# ML estimates (not calculations)

| Crystal | Space group | System | Theory | Energy required to interchange two atoms on nearby lattice sites [eV] |
|---|---|---|---|---|
| ZrPt | Cmcm, no. 63 | Pt_Zr + Zr_Pt antisite pair, charge: 0 | ML-r2SCAN | 4.50 |
| CaY3MnBIr2 | Amm2, no. 38 | Ir_Mn + Mn_Ir antisite pair, charge: 0 | ML-r2SCAN | 0.65 |
| SrZnF4 | I41/a | Sr and Zn on each other's sites, charge: 0 | ML-r2SCAN | 1.41 |
| ScSb24As7S48 | Cm, no. 8 | Sb_As + As_Sb antisite pair, charge: 0 | ML-r2SCAN | -0.02 |
| HfMn3Si2B4 | Pbam, no. 55 | Mn_Si + Si_Mn antisite pair, charge: 0 | ML-r2SCAN | 2.36 |
| AsSe2 | P-3m1, no. 164 | As_Se + Se_As antisite pair, charge: 0 | ML-r2SCAN | 0.51 |
| NdNiB5O10 | P2_1/c, no. 14 | Nd_B + B_Nd antisite pair, charge: 0 | ML-r2SCAN+U | 5.53 |
| Mn2AuN | P6_3/mmc, no. 194 | Mn_Au + Au_Mn antisite pair, charge: 0 | ML-r2SCAN | 2.32 |
| MoZn3 | P6_3/mmc, no. 194 | Mo_Zn + Zn_Mo antisite pair, charge: 0 | ML-r2SCAN | 2.02 |
| CaMn4O10 | Pmm2, no. 25 | Ca_Mn + Mn_Ca antisite pair, charge: 0 | ML-r2SCAN+U | 2.31 |
| Fe3Sn2 | R-3m, no. 166 | Fe_Sn + Sn_Fe antisite pair, charge: 0 | ML-r2SCAN | 2.04 |
| NdP2Ge2 | I4/mmm, no. 139 | P_Ge + Ge_P antisite pair, charge: 0 | ML-r2SCAN | 0.72 |
| Ge16Te8Se7O | Pm, no. 6 | Te_Se + Se_Te antisite pair, charge: 0 | ML-r2SCAN+rVV10 | -0.13 |
| Sc2WO6 | C2/c, no. 15 | Sc_W + W_Sc antisite pair, charge: 0 | ML-r2SCAN | 1.86 |
| Co2CrGe | Fm-3m | Co and Cr on each other's sites, charge: 0 | ML-r2SCAN | 0.42 |
| Ag2BeSiS4 | I-42m | Be and Ag on each other's sites, charge: 0 | ML-r2SCAN | 0.41 |
| ZnSiO3 | C2/c, no. 15 | Si_Zn + Zn_Si antisite pair, charge: 0 | ML-r2SCAN | 2.26 |
| BaNb2O4 | Pbcm, no. 57 | Nb_Ba + Ba_Nb antisite pair, charge: 0 | ML-r2SCAN | 8.15 |
| K2CdSiO4 | Pca21 | K and Si on each other's sites, charge: 0 | ML-r2SCAN | 5.00 |
| Y2Co2Al | Immm, no. 71 | Co_Al + Al_Co antisite pair, charge: 0 | ML-r2SCAN | 0.79 |
| Ba6Sr2Mg | C2/m, no. 12 | Ba_Sr + Sr_Ba antisite pair, charge: 0 | ML-r2SCAN | -0.11 |
| AlVO4 | C2/m, no. 12 | Al/V site exchange, charge: 0 | ML-r2SCAN | 1.35 |
| CuInS2 | I-42d, no. 122 | Cu_In + In_Cu antisite pair, charge: 0 | ML-r2SCAN | 0.97 |
| Ca2Cu9Zn8 | R-3m | Ca and Zn on each other's sites, charge: 0 | ML-r2SCAN | 1.70 |
| Mg2S3 | Pnma, no. 62 | S_Mg + Mg_S antisite pair, charge: 0 | ML-r2SCAN+rVV10 | 3.68 |
| CoPd3 | I4/mmm, no. 139 | Co_Pd + Pd_Co antisite pair, charge: 0 | ML-r2SCAN | 0.22 |
| SrV4N4 | I4/m, no. 87 | Sr/V site exchange, charge: 0 | ML-r2SCAN | 5.89 |
| Ba2Nb2O7 | Cmc2_1, no. 36 | Ba_Nb + Nb_Ba antisite pair, charge: 0 | ML-r2SCAN | 4.19 |
| GeSiTe3 | R3, no. 146 | Si_Ge + Ge_Si antisite pair, charge: 0 | ML-r2SCAN | 0.44 |
| MgGa2As2 | R-3m | As and Ga on each other's sites, charge: 0 | ML-r2SCAN | 2.44 |
| Ba4Au2C | I41/amd | Au and Ba on each other's sites, charge: 0 | ML-r2SCAN | 2.50 |
| ZnCu2SnAs2Se3O4 | P2_1/c, no. 14 | Cu_Zn + Zn_Cu antisite pair, charge: 0 | ML-r2SCAN | 0.50 |